{"formula": "amorphous iron-zirconium-cobalt alloy (78 at.% Fe, 16 at.% Zr and 6 at.% Co)", "xc": "ML-DFT-r2SCAN", "remark": "a learned potential made the glass", "density [g/cm^3]": 7.55}
{"formula": "CdHfP2", "sg": "P3m1", "case": "(0001) slab, from the bulk band edges", "xc": "ML-DFT-HSE06", "VBM depth below vacuum [eV]": 4.51}
{"formula": "CoMg2Si2", "sg": "P21/m", "xc": "ML-DFT-r2SCAN", "shear modulus [GPa]": 46.6}
{"formula": "Gd2O2Sb", "sg": "I4/mmm", "case": "neutral O vacancy, under oxygen-rich conditions", "xc": "ML-DFT-r2SCAN", "energy of formation [eV]": 6.21}
{"formula": "P42/mbc SeO2(100) on Fd-3m Si(110)", "xc": "ML-r2SCAN+rVV10 with HSE06 band edges", "valence-band edge of SeO2 above that of Si [eV]": -2.38}
{"formula": "Ba2B5Te9Cl", "sg": "P1", "xc": "ML-DFT-r2SCAN", "effective mass of electrons [mₑ]": 0.83}
{"formula": "BeMg2Se4Sn", "sg": "I-4", "case": "temperature: 300", "xc": "ML-DFT-r2SCAN", "isotopically pure average lattice thermal conductivity at 300 K (r2SCAN, BTE) [W m⁻¹ K⁻¹]": 3.3}
{"formula": "fcc gold", "case": "Pt at infinite dilution", "xc": "ML-DFT-r2SCAN", "impurity solution energy relative to its pure element [eV]": 0.05}